Properties predicted by machine learning for possibly hypothetical materials (not calculations):

Formula & Symmetry & System & Method & Remark & Result \\
\hline
La2TiO5 & Pnma & interstitial H, in the growth that favours it most & ML-r2SCAN with HSE06 band edges & further charges may be stable & formation energy with Fermi level at valence band top (charge +1) -2.11 eV \\
LiLa3OsO6 & R-3c & - & ML-r²SCAN & - & hole mass (along c) 3.4 m_e \\
CeMoS4 & C2/c & - & ML-r²SCAN & - & magnetisation 0.073 T \\
CsRhSeS & R3m, rhombohedral & - & ML-r²SCAN & - & distance to the next conduction band 0.91 eV \\
Ge3H9SeBr & Cmcm, orthorhombic & - & ML-r2SCAN+rVV10 shifted to the HSE06 gap & - & refractive index at 589 nm 1.88 \\
MnCrAsO6 & P4_2nm, tetragonal & - & ML-r2SCAN+U shifted to the HSE06 gap & - & refractive index at 589 nm (across c) 2.43 \\
Ba2SnBr6 & P-31m, trigonal & - & ML-r2SCAN+rVV10 & - & electron mass (along c) 0.89 m_e \\
UPt4Cu & F-43m, cubic & - & ML-r²SCAN & - & largest spin moment within a sphere 1.98 μB \\
Sr3F4Al2 & C2/m & - & ML-r²SCAN & - & wavelength (dip in reflectance) 483 nm \\
Ba3Hf2O7 & Fmm2, orthorhombic & - & ML-r²SCAN & - & highest longitudinal phonon frequency at gamma 694 cm-1 \\
SrMnO2 & Fd-3m, cubic & - & ML-r2SCAN+U & - & log moment slope with log volume 0.07 \\
Sb2AgErS5 & Cmc2_1, orthorhombic & - & ML-r²SCAN & - & distance to the next conduction band 0.20 eV \\